Output of a DFT surrogate for materials that may not exist (not first-principles results).

Calculations on SrSc2As2 (I4/mmm) with ML-r2SCAN yield an elastic constant (C13) of 33 GPa.